Estimates for ideal, clean interfaces

Within ML-r²SCAN+rVV10, the Ni3N(11-21) (P6_322)/CoGa(110) (Pm-3m) interface is found to have a work of separation of 3.4 J/m².

the CaNb2O4(010) (Pbcm)/CaPdF6(11-20) (R-3) interface was studied in ML-r²SCAN+rVV10, where its work of separation equals 3.2 J/m².

Fm-3m Ir(100) on I4/m Ba2CaWO6(110) was studied in ML-r²SCAN+rVV10 (remark: this method failed a lab check: work of separation), where its work of separation equals 1.8 J/m².

Pnma Ni2Si(100) on I4/mcm Co2B(211) was studied in ML-r²SCAN+rVV10, where its work of separation equals 4.7 J/m².

the SrGa4(112) (I4/mmm)/BaO(100) (Fm-3m) interface was studied in ML-r²SCAN+rVV10 (remark: this method failed a lab check: work of separation), where its work of separation equals 0.7 J/m².

the HfSe3(001) (P2_1/m)/InN(10-10) (P6_3mc) interface was studied in ML-r²SCAN+rVV10, where its work of separation equals 0.5 J/m².

Fm-3m LuS(100) on Pm-3m MgPd(100) was studied in ML-r²SCAN+rVV10, where its work of separation equals 2.3 J/m².

the SrTl(111) (Pm-3m)/Nb4N5(001) (I4/m) interface was studied in ML-r²SCAN+rVV10, where its work of separation equals 1.4 J/m².

Within ML-r²SCAN+rVV10, the YB4(100) (P4/mbm)/As2Te3(001) (C2/m) interface (remark: this method failed a lab check: work of separation) is found to have a work of separation of 2.1 J/m².

Within ML-r²SCAN+rVV10, I4/mmm In(001) on P63mc KSnAs(10-10) (remark: this method failed a lab check: work of separation) is found to have a work of separation of 0.8 J/m².

P63/mmc TaS2(0001) on C2/c ZrMo2O8(20-1) was studied in ML-r²SCAN+rVV10 (remark: this method failed a lab check: work of separation), where its work of separation equals 0.2 J/m².

the SrN2O6(100) (Pa-3)/SrWO4(001) (I4_1/a) interface was studied in ML-r²SCAN+rVV10, where its work of separation equals 0.6 J/m².

Within ML-r²SCAN+rVV10, the Ni3C(01-12) (R-3c)/Nb5Si3(110) (I4/mcm) interface is found to have a work of separation of 4.6 J/m².

Within ML-r²SCAN+rVV10, Pm-3m Cu3Au(110) on P2/c LuTaO4(010) (remark: this method failed a lab check: work of separation) is found to have a work of separation of 0.9 J/m².

the PdAs2(111) (Pa-3)/Co2MnSn(111) (Fm-3m) interface was studied in ML-r²SCAN+rVV10, where its work of separation equals 3.4 J/m².

the TaAs(101) (I4_1md)/ZnCN2(110) (I-42d) interface was studied in ML-r²SCAN+rVV10 (remark: this method failed a lab check: work of separation), where its work of separation equals 1 J/m².

the ZrW2(100) (Fd-3m)/CeO2(110) (Fm-3m) interface was studied in ML-r²SCAN+rVV10 (remark: this method failed a lab check: work of separation), where its work of separation equals 2.8 J/m².

the Zr(0001) (P6_3/mmc)/Rb2PtC2(10-10) (P-3m1) interface was studied in ML-r²SCAN+rVV10 (remark: this method failed a lab check: work of separation), where its work of separation equals 0.7 J/m².

P63/mmc Hf3Al3C5(0001) on P63/mmc WS2(0001) was studied in ML-r²SCAN+rVV10 (remark: this method failed a lab check: work of separation), where its work of separation equals 1.9 J/m².

Within ML-r²SCAN+rVV10, the Cu3TaSe4(110) (P-43m)/PdS2(001) (Pbca) interface is found to have a work of separation of 0.5 J/m².

the YbIn(110) (Pm-3m)/PtSn2(110) (Fm-3m) interface was studied in ML-r²SCAN+rVV10, where its work of separation equals 1.9 J/m².

Within ML-r²SCAN+rVV10, the Li(110) (Im-3m)/MnPd(101) (P4/mmm) interface is found to have a work of separation of 2.3 J/m².

Within ML-r²SCAN+rVV10, the Nb6C5(11-1) (C2/m)/Ho(10-11) (P6_3/mmc) interface is found to have a work of separation of 3.6 J/m².

Within ML-r²SCAN+rVV10, the NbAs(101) (I4_1md)/CaZn2P2(0001) (P-3m1) interface (remark: this method failed a lab check: work of separation) is found to have a work of separation of 1.2 J/m².

the Au(100) (Fm-3m)/Cs2PtCl6(111) (Fm-3m) interface was studied in ML-r²SCAN+rVV10 (remark: this method failed a lab check: work of separation), where its work of separation equals 0.5 J/m².

Pd(001) on fluorite-structured ThO2(110) was studied in ML-r²SCAN+rVV10 (remark: this method failed a lab check: a work of adhesion's change between two substrates), where its work of separation equals 1.5 J/m².

Within ML-r²SCAN+rVV10, Pm-3m MgAg(100) on Cmcm LaRh(010) is found to have a work of separation of 1.6 J/m².

the TbAs(100) (Fm-3m)/TmN(100) (Fm-3m) interface was studied in ML-r²SCAN+rVV10 (remark: this method failed a lab check: work of separation), where its work of separation equals 1 J/m².

Within ML-r²SCAN+rVV10, the Nb3Ge(111) (Pm-3n)/Y4C5(010) (Pbam) interface is found to have a work of separation of 4.2 J/m².

the MgAg(111) (Pm-3m)/RbHoS2(0001) (R-3m) interface was studied in ML-r²SCAN+rVV10 (remark: this method failed a lab check: work of separation), where its work of separation equals 0.3 J/m².

the TaTe4(110) (P4/mcc)/TiSb2(101) (I4/mcm) interface was studied in ML-r²SCAN+rVV10, where its work of separation equals 0.9 J/m².

Within ML-r²SCAN+rVV10, the V(110) (Im-3m)/GeO2(10-11) (P3_121) interface (remark: this method failed a lab check: work of separation) is found to have a work of separation of 3.5 J/m².